According to ML-DD-RSH-CAM, S_N in monoclinic Ca3 Hf1 N6 Zr2 (C2/m) (remark: further charges may be stable) has a (+/0) CTL above the VBM of 1.4 eV. According to ML-r²SCAN, LaPd2As2 (P4/mmm) has a bulk resistivity at room temperature of 35 μΩ·cm. At the ML-r2SCAN+rVV10 with HSE06 band edges level, orthorhombic perovskite NaMgF3(010) grown on monoclinic Li3TaO4(001) shows a ΔEv (NaMgF3 relative to Li3TaO4) of -2.3 eV. According to ML-r²SCAN, the AgTa/amorphous Al2O3 interface, interfacial oxygen 4.5 nm⁻² (remark: a learned potential made the glass; this method failed a lab check) has a WF_eff of 4.5 eV. According to ML-r2SCAN+rVV10 with HSE06 band edges, spinel Co3O4(100) grown on cubic Ge(100), fit 2 has a ΔEv (Co3O4 relative to Ge) of -1.9 eV. At the ML-r2SCAN with HSE06's shift level, amorphous 88.9TiO2-11.1Al2O3 (mol%) (remark: a learned potential made the glass; this method failed a lab check) shows a predicted Tauc gap of 4.1 eV. According to ML-r2SCAN+rVV10, the orthorhombic TaVO5(010)/tetragonal CuInS2(101) interface (remark: this method failed a lab check) has a work of separation W_sep of 0.7 J/m^2. According to ML-r2SCAN+rVV10, single-layer GeS on a graphite electrode has a work of adhesion W_adh for rigid separation of 0.3 J/m^2. According to ML-r2SCAN+rVV10, the TiTaTe4 homobilayer (remark: this method failed a lab check) has an ideal work of separation of 0.36 J/m^2. According to ML-r²SCAN, Vac_Pd^{0} in cubic Ca1 Pd1 Te1 (F-43m) (Pd-rich) has a ΔEf of 0.1 eV. According to ML-r²SCAN, a single Ag ↔ Mg site swap in tetragonal Ag2 In1 Mg1 (P4/mmm) (charge: 0) has a site-exchange energy for two neighboring atoms of 0.3 eV. According to ML-r²SCAN, the V2C/GaSb(110) interface has an interfacial energy γ of 1.4 J/m^2.